{"formula": "tetragonal La3Ni2B2N3", "sg": "I4/mmm, #139", "xc": "ML-DFT-r2SCAN", "predicted bandgap [eV]": 0.0}
{"formula": "monoclinic Ca18YZr4P6N7", "sg": "Cm, #8", "xc": "ML-DFT-r2SCAN", "predicted bandgap [eV]": 0.0}
{"formula": "tetragonal V7CuO7F9", "sg": "P4mm, #99", "xc": "ML-r2SCAN+U", "predicted bandgap [eV]": 0.1}
{"formula": "MnGe2F6", "sg": "P21/c", "xc": "ML-DFT-r2SCAN", "predicted bandgap [eV]": 4.0}